Estimated by a model fitted to DFT

Calculations on Fm-3m InTe(100) on Pm-3m KZnF3(100) with surrogate r2SCAN+rVV10 (remark: this method failed a lab check: work of separation) yield a work of separation of 0.5 J/m².
Calculations on Ce(111) on top of Hf-terminated HfB2(0001) with surrogate r2SCAN+rVV10 (remark: this method has passed no lab check, and failed one on pairs that react) yield a work of separation of 3.1 J/m².